Surrogate-model predictions

According to estimated r²SCAN+rVV10, the Nb<sub>4</sub>N<sub>5</sub> (100)/Hf<sub>2</sub>Ge (101) interface has a work of separation of 2.99 J/m².
According to estimated r²SCAN+rVV10, the Ti<sub>2</sub>N (110)/AlN (11-20) interface (remark: this method failed a lab check: work of separation) has a work of separation of 2.59 J/m².
At the estimated r²SCAN+rVV10 level, the Ca<sub>3</sub>VN<sub>3</sub> (010)/ZnTiO<sub>3</sub> (0001) interface shows a work of separation of 2.04 J/m².
According to estimated r²SCAN+rVV10, the Co<sub>2</sub>MnGa (110)/ScRh<sub>3</sub> (110) interface has a work of separation of 4.38 J/m².
According to estimated r²SCAN+rVV10, the TiN (100)/FeP<sub>2</sub> (101) interface (remark: this method failed a lab check: work of separation) has a work of separation of 1.67 J/m².
According to estimated r²SCAN+rVV10, the AgLaOS (001)/cubic GeTe (110) interface has a work of separation of 1.04 J/m².
At the estimated r²SCAN+rVV10 level, I4/mmm ZrAl3(001) on Pm-3m VIr3(100) shows a work of separation of 6.52 J/m².
At the estimated r²SCAN+rVV10 level, Ta (110)/KMgF<sub>3</sub> (110) (remark: this method failed a lab check: a work of adhesion's change between two substrates) shows a work of separation of 0.79 J/m².
According to estimated r²SCAN+rVV10, the YSi (010)/trigonal La<sub>2</sub>O<sub>3</sub> (01-11) interface (remark: this method failed a lab check: work of separation) has a work of separation of 1.31 J/m².
At the estimated r²SCAN+rVV10 level, Pm-3n Nb3Pt(100) on Pm-3m TmAu(100) shows a work of separation of 3.77 J/m².
According to estimated r²SCAN+rVV10, the VRh<sub>3</sub> (110)/LaSn<sub>3</sub> (110) interface has a work of separation of 3.56 J/m².
At the estimated r²SCAN+rVV10 level, the Ti (0001)/rhombohedral MoS<sub>2</sub> (0001) interface (remark: this method failed a lab check: work of separation) shows a work of separation of 2.12 J/m².
At the estimated r²SCAN+rVV10 level, Pmmn Ag3Sn(001) on Pm-3m VTc(110) shows a work of separation of 3.02 J/m².
According to estimated r²SCAN+rVV10, the V<sub>8</sub>N (100)/Lu<sub>2</sub>O<sub>3</sub> (110) interface (remark: this method failed a lab check: work of separation) has a work of separation of 2.1 J/m².
According to estimated r²SCAN+rVV10, Pnma ZrGe(110) on P-3m1 MgO2H2(0001) (remark: this method failed a lab check: work of separation) has a work of separation of 0.79 J/m².
According to estimated r²SCAN+rVV10, the Pr<sub>2</sub>O<sub>2</sub>S (01-11)/BiAlO<sub>3</sub> (11-20) interface has a work of separation of 1.34 J/m².